Estimates from a network trained on simulations for possibly hypothetical materials:

| formula | theory | interface energy per unit area [J m⁻²] |
|---|---|---|
| RhTe2 on O-terminated diamond(001) | ML-DFT-r2SCAN | -0.87 |
| film of VPd₂ on ZnO(0001̄) | ML-DFT-r2SCAN | 0.08 |
| LaIr2 on β-Ga2O3(001) | ML-DFT-r2SCAN | -0.88 |
| film of NiZn on CdSe(0001) | ML-DFT-r2SCAN | 0.67 |
| film of ScGa on AlGaSb₂(001) | ML-DFT-r2SCAN | 0.17 |
| film of V₄As₃ on Si(100), with Te segregated at the interface | ML-DFT-r2SCAN | 1.26 |
| film of Tm on GaN(0001) | ML-DFT-r2SCAN | -3.87 |
| film of Re on H-terminated diamond(100) | ML-DFT-r2SCAN | 3.37 |
| film of MoNi₃ on Ga₂AsSb(001) | ML-DFT-r2SCAN | 0.68 |
| TaC on AlN(0001) | ML-DFT-r2SCAN | 1.76 |
| film of PdSn on 6H-SiC(0001) | ML-DFT-r2SCAN | 1.67 |
| ScIr on ZnS(110) | ML-DFT-r2SCAN | 0.13 |
| film of Ti₂Ga on ZnTe(001) | ML-DFT-r2SCAN | 0.62 |
| film of Pt₂Te₃ on AlSb(001) | ML-DFT-r2SCAN | 0.15 |
| La4Rh3 on c-BN(001) | ML-DFT-r2SCAN | 2.97 |
| film of Pd₃P on AlGaAs₂(110) | ML-DFT-r2SCAN | 0.52 |
| film of HfC on CdZnTe₂(001) | ML-DFT-r2SCAN | 1.00 |
| film of Ni₂Ge on SiGe(100) | ML-DFT-r2SCAN | 0.74 |
| film of TiC on Si(110), with Sb segregated at the interface | ML-DFT-r2SCAN | 0.83 |
| film of NiP on GaN(0001̄) | ML-DFT-r2SCAN | 1.48 |
| film of ErGa₂ on BP(001) | ML-DFT-r2SCAN | 0.87 |
| film of NiSb on 3C-SiC(110) | ML-DFT-r2SCAN | 2.17 |
| film of NiSb₂ on AlN(0001̄) | ML-DFT-r2SCAN | 2.13 |
| film of La₃S₄ on Ge(110) | ML-DFT-r2SCAN | 0.78 |